These calculated values have been blurred a little, so none is exact

cubic In<sub>2</sub>O<sub>3</sub>, substitutional Mo impurity at the In site paired with a substitutional Sn impurity at the In site (Mo<sub>In</sub>–Sn<sub>In</sub>); approximate hybrid DFT (HSE06); (+3/+4) transition level above the valence band: 0.98 eV
monoclinic ZrO2 (space group P21/c), Mg on Zr's site next to a vacancy of O; approximate hybrid DFT (HSE06) (remark: the host may rearrange around Mg_Zr–v_O(+2)); (0/+2) transition level above the valence band: 1.08 eV